Output of a DFT surrogate for possibly hypothetical materials (not calculations)

ML-r2SCAN run on Cr3RuN (Pm-3m) finished: estimated band gap = 0.00 eV
ML-r2SCAN run on CuTi2S4 (Fd-3m) (remark: without LO-TO splitting) finished: highest zone-center phonon frequency = 398 cm-1
ML-HSE06 run on W9O3C13 (Cm) finished: estimated band gap = 0.00 eV
ML-HSE06 run on Sr3Cd2HgRh6Se15 (P-1) finished: estimated band gap = 1.13 eV
ML-r2SCAN run on N2TeS2 (312) (C2/m) finished: adsorption energy of S by r2SCAN = 0.45 eV
an ML model of a dielectric-dependent hybrid with spin–orbit coupling run on LaAl0.75Sc0.25O3/Ba0.5Ca0.5TiO3 on LaAlO3(001) (remark: this method failed a lab check) finished: electron barrier from the first layer into the second = -2.31 eV
ML-HSE06 run on Mg3WN4 (Pmn21), P incorporated on the N sublattice (P_N) (remark: further charges may be stable) finished: transition level above valence band (+1/0) = 0.91 eV
ML-r2SCAN+rVV10 with HSE06 band edges run on I41/a CaWO4(001) on Cmc21 Bi2SiO5(110) finished: valence offset (film less substrate) = -1.68 eV
ML-r2SCAN with HSE06 band edges run on Ga4C3 (R-3m), Ga-on-C antisite defect (Ga_C) (remark: further charges may be stable) finished: transition level above valence band (0/-1) = 0.54 eV
ML-r2SCAN run on Zr6Mn24Nb3Al3Cr4W2 (100) (C2) finished: surface energy = 2.14 J/m2
ML-r2SCAN run on SrGdZn2Sb3O12 (P1), (032) surface, from the bulk band edges finished: ionization energy = 6.99 eV
ML-RPBE run on Zr4Ga5Co3Re3Ni2 (R-3m), (11-20) surface finished: adsorption energy of H by RPBE = -0.88 eV
ML-r2SCAN+rVV10 with HSE06 band edges run on single-layer SnSe2 contacted by Mg(0001) (remark: this method failed a lab check) finished: electron barrier = 0.09 eV
ML-r2SCAN run on AgBiF4 (P4/mmm), (001) surface, from the bulk band edges finished: ionization energy = 5.40 eV
ML-r2SCAN+rVV10 run on bilayer ZnTeO3(H2O) (remark: this method failed a lab check) finished: work of separation = 0.382 J/m²
ML-r2SCAN with HSE06 band edges run on Ba2SrTeO6 (R-3), K incorporated on the Ba sublattice (K_Ba) (remark: further charges may be stable) finished: transition level above valence band (0/-1) = 1.03 eV
ML-PBEsol run on Ac4W4N7O (P-31c) finished: bulk modulus = 185 GPa
ML-r2SCAN run on Rb2Y3HfMgO4F9 (P-1) finished: electronic permittivity = 2.60
ML-r2SCAN run on Hf2Rh2Sn (201) (P4/mbm) finished: work function = 4.15 eV
ML-r2SCAN run on La2Ni3/InP(001) metal-semiconductor junction finished: interface energy = -2.14 J/m²
ML-r2SCAN run on Rh3Pt3Ge2 (Pmmm) finished: plasma frequency = 3.53 eV
ML-r2SCAN run on Cu10Ge3As9Pt2 (P-3m1) finished: phonon-limited resistivity at 300 K = 43.3 μΩ cm
ML-r2SCAN run on Al(Zr) alloy at 700 K finished: free energy of segregation to grain boundaries = -0.43 eV
ML-r2SCAN with HSE06's shift run on amorphous Zr31Al28Ti24La17 oxide (remark: a learned potential made the glass; this method failed a lab check) finished: estimated Tauc gap = 4.53 eV
ML-r2SCAN run on LiZrPdAl (F-43m) finished: static dielectric constant = 29.2
ML-r2SCAN+rVV10 with HSE06 band edges run on tetragonal TiSb2(101)/cubic AlAs(110) (remark: this method failed a lab check) finished: electron barrier = 0.85 eV
ML-r2SCAN+rVV10 run on BaSc2Se4 (P1) finished: formation energy = -2.09 eV/atom
ML-r2SCAN run on Au2NbPd (110) (Fm-3m) finished: surface energy = 1.36 J/m2
ML-r2SCAN run on Mn2Zr3O8 (210) (P4332), from the bulk band edges finished: ionization energy = 5.58 eV
ML-r2SCAN+rVV10 run on K3SiS3 (C2/m) finished: mean electron effective mass = 0.75 m_e
ML-r2SCAN+rVV10 run on Mn2TeSe (P-4m2) finished: mean linear thermal expansion at 300 K = 5.0 ppm/K
ML-r2SCAN run on Mg25La2O28 (R-3m) finished: formation energy = -2.96 eV/atom